Calculated results with some random noise added

monoclinic HfO2 (P21/c), Si on Hf's site next to a vacancy of Hf by approximate DFT-HSE06 (remark: the host may rearrange around Si_Hf–v_Hf(0); Si_Hf–v_Hf can rearrange into a lower defect; the host may rearrange around v_Hf(0)) -> Eb for Si_Hf^{0} + V_Hf^{0} → (Si_Hf-V_Hf)^{0} (energy released on pairing) 0.87 eV
α-quartz SiO2 (P3221), C on O's site next to a vacancy of O by approximate DFT-HSE06 (remark: the host may rearrange around C_O–v_O(+4); C_O–v_O(+4) may not be converged) -> Eb for C_O^{2+} + V_O^{2+} → (C_O-V_O)^{4+} (energy released on pairing) -2.1 eV